{"formula": "Co2 Mg3 N2", "sg": "No. 63", "xc": "ML-HSE06", "estimated electronic band gap [eV]": 0.00}